{"formula": "La3 Y4", "sg": "P63/m, hexagonal", "xc": "ML-DFT-r2SCAN", "longitudinal acoustic velocity [km s⁻¹]": 3.32}
{"formula": "Ga1 La1 Se2", "sg": "Pca21, orthorhombic", "xc": "ML-r²SCAN+rVV10", "longitudinal acoustic velocity [km s⁻¹]": 4.32}
{"formula": "Hf3 Ir2 Pt2 Rh2 Y3", "sg": "P4/mmm, tetragonal", "xc": "ML-DFT-r2SCAN", "longitudinal acoustic velocity [km s⁻¹]": 4.02}
{"formula": "Ca2 Mg5 Si1", "sg": "Cmcm, orthorhombic", "xc": "ML-DFT-r2SCAN", "longitudinal acoustic velocity [km s⁻¹]": 6.01}
{"formula": "Sc5NiRh4", "sg": "P4/mmm", "xc": "ML-DFT-r2SCAN", "longitudinal acoustic velocity [km s⁻¹]": 5.53}
{"formula": "Mn4SiSb2", "sg": "I4/mcm", "xc": "ML-DFT-r2SCAN", "longitudinal acoustic velocity [km s⁻¹]": 4.07}
{"formula": "Ca2 Mg1 Sc2", "sg": "P-3m1, trigonal", "xc": "ML-DFT-r2SCAN", "longitudinal acoustic velocity [km s⁻¹]": 5.09}
{"formula": "ordered Sn0.125Ge0.875", "sg": "P-43m, cubic", "xc": "ML-DFT-r2SCAN", "longitudinal acoustic velocity [km s⁻¹]": 4.91}
{"formula": "GdIn3O6", "sg": "Pcca", "xc": "ML-DFT-r2SCAN", "longitudinal acoustic velocity [km s⁻¹]": 5.71}
{"formula": "Co2Ni2Cu", "sg": "P-3m1", "xc": "ML-DFT-r2SCAN", "longitudinal acoustic velocity [km s⁻¹]": 5.98}
{"formula": "Cr1 O6 Te1 Y1", "sg": "P-31c, trigonal", "xc": "ML-r²SCAN+U", "longitudinal acoustic velocity [km s⁻¹]": 7.00}
{"formula": "As1 Cu2 Li1", "sg": "Fm-3m, cubic", "xc": "ML-DFT-r2SCAN", "longitudinal acoustic velocity [km s⁻¹]": 4.30}
{"formula": "Ag2 Ga1 Pd5", "sg": "I4/mmm, tetragonal", "xc": "ML-DFT-r2SCAN", "longitudinal acoustic velocity [km s⁻¹]": 4.34}
{"formula": "Bi3 Cu1 Zn1", "sg": "Cmcm, orthorhombic", "xc": "ML-DFT-r2SCAN", "longitudinal acoustic velocity [km s⁻¹]": 2.70}
{"formula": "Sr5VN5", "sg": "C2/m", "xc": "ML-r²SCAN+rVV10", "longitudinal acoustic velocity [km s⁻¹]": 4.81}
{"formula": "Ga1 Ge1 Ta2", "sg": "Amm2, orthorhombic", "xc": "ML-DFT-r2SCAN", "longitudinal acoustic velocity [km s⁻¹]": 4.84}